Predictions of a model fitted to DFT for known or invented materials

* Fe solute in Ag at 650 K: ML-DFT-r2SCAN free energy of segregation to grain boundaries -0.10 eV